Task: estimate the ML-r²SCAN+rVV10 result for I4/mmm Ba2ZrO4(001) on F-43m ScPdSb(110) (remark: this method failed a lab check).
Answer: interfacial work of separation 0.93 J m⁻²

Task: estimate the ML-DFT (r2SCAN) result for MoTi2N3 (space group C2/m).
Answer: shear elastic modulus 170 GPa